A fitted model's guesses for possibly hypothetical materials

V4Zn4Br3ClO12 (1-10) [P-1] was studied in ML-DFT (r2SCAN), where its E_surf equals 0.29 J/m^2.

Ca5HfGe4 (40-41) [P-6m2] was studied in ML-DFT (r2SCAN), where its E_surf equals 0.76 J/m^2.

Within ML-DFT (r2SCAN), the (011) surface of KCdAsO4 [P21/m] is found to have an E_surf of 0.38 J/m^2.

Within ML-DFT (r2SCAN), LaMgGeO6 (110) [P4_2nm] is found to have an E_surf of 0.56 J/m^2.